Estimates only: a machine-learned model predicted what each named method would give, and no value below is a calculation or measurement. Some random noise has been added.

For reference, the ML-r2SCAN+rVV10 separation energy per unit area (after relaxation, impurity kept on the side that minimizes the energy) for the Mg (0001)/ZrC (001) boundary decorated with Ti at a coverage of 0.50 ML (remark: this method has passed no lab check, and failed one on pairs that react) is 1.8 J/m2.
This section concerns the interface between Au (111) and Sr-terminated SrVO3 (001) containing 0.25 ML of H (remark: this method has passed no lab check, and failed one on pairs that react), whose impurity-modified work of separation in ML-r2SCAN+rVV10 is 0.9 J/m2.
In ML-r2SCAN meta-GGA, the relaxed work of adhesion associated with the NiAl (110)-on-Mo5Si3 (101) interface carrying 7.7 atoms/nm² of Mn (remark: not checked against measurements) is 2.76 J/m2.
ML-r2SCAN meta-GGA puts the interfacial work of separation for the Cu (111)/baddeleyite-type ZrO2 (-111) interface after the addition of 2.3 atoms/nm² of N (remark: not checked against measurements) at 1.1 J/m2.
At the ML-r2SCAN+rVV10 level, the work of separation after relaxation for TiN (001) on MgO (110) with H at 2.7 atoms per nm² where the two meet (remark: this method failed a lab check: a work of adhesion's change between two substrates) is 1.5 J/m2.
For Pd (001) on ZnO (10-10) with 1.2e15 atoms/cm² of H between them (remark: this method failed a lab check: a work of adhesion's change between two substrates), the work of separation (relaxed separated slabs minus the joined interface, per unit area, with the impurity on its preferred side) expected from ML-r2SCAN+rVV10 is 1.42 J/m2.
The predicted relaxed work of separation (impurity left on the energetically preferred surface) for the Rh (111)/ZrSiO4 (100) boundary decorated with N at an areal density of 5.1 nm^-2 (remark: this method failed a lab check: a work of adhesion's change between two substrates), using ML-r2SCAN+rVV10, is 0.80 J/m2.
The relaxed work of adhesion that ML-r2SCAN meta-GGA assigns to the Ru (0001)/corundum-type In2O3 (0001) interface with 3.8 atoms/nm² of B (remark: not checked against measurements) is about 2.06 J/m2.
In the ML-r2SCAN meta-GGA description of a layer of Al (111) on a substrate of Hf-terminated HfB2 (0001) with a sheet density of 6.7e14 Si atoms per cm² sandwiched between them (remark: not checked against measurements), the work of separation is 1.7 J/m2.
Entry for the Ir (001)/Li2CO3 (001) junction incorporating B impurities at 8.7e14 cm⁻² (remark: this method failed a lab check: a work of adhesion's change between two substrates): ML-r2SCAN+rVV10 relaxed separation energy per unit area = 1.0 J/m2.
In ML-r2SCAN meta-GGA, the work of separation (relaxed separated slabs minus the joined interface, per unit area, with the impurity on its preferred side) associated with Ru (0001) in contact with Ga-terminated Ti2GaC (0001) across an interface containing C at 8.8 atoms per nm² (remark: not checked against measurements) is 2.71 J/m2.
According to ML-r2SCAN+rVV10, the relaxed work of separation (impurity left on the energetically preferred surface) for an overlayer of In (101) on La-terminated La2SiO5 (010) with 4.0 atoms of B per square nanometre at the buried interface (remark: this method failed a lab check: a work of adhesion's change between two substrates) equals about 0.4 J/m2.
ML-r2SCAN meta-GGA work of separation for Ag (111) on Sr2TiO4 (001) with Si at 10.0 atoms per nm² between them (remark: not checked against measurements): about 1.0 J/m2.
Property: relaxed adhesion energy (work per area to split the interface, minimized over which surface keeps the impurity); system: the Au (001)/TaN-terminated Ta2N (10-11) junction incorporating 11.3 Zr atoms per square nanometre (remark: not checked against measurements); ML-r2SCAN meta-GGA value: about 4.0 J/m2.
When the Ir (111)/SrO (110) stack with Cl impurities at 9.8e14 cm⁻² between the layers (remark: this method failed a lab check: a work of adhesion's change between two substrates) is treated with ML-r2SCAN+rVV10, the relaxed interfacial work of separation is 1.10 J/m2.
The short answer is that the ML-r2SCAN meta-GGA work of separation after relaxation for the Sn (100)/MoO2 (-101) stack with 4.6e14 S atoms per square centimetre between the layers (remark: not checked against measurements) is 0.2 J/m2.
What does ML-r2SCAN meta-GGA give for the relaxed work of adhesion of the interface between Pd (001) and IrO2 (110) containing a sheet density of 8.0e14 Cl atoms per cm² (remark: not checked against measurements)? about 0.8 J/m2.
If you need the work of separation after relaxation for Bi (0001) deposited over H impurities at 1.1e15 cm⁻² on HfSi2 (111) (remark: this method has passed no lab check, and failed one on pairs that react), ML-r2SCAN+rVV10 gives 0.6 J/m2.
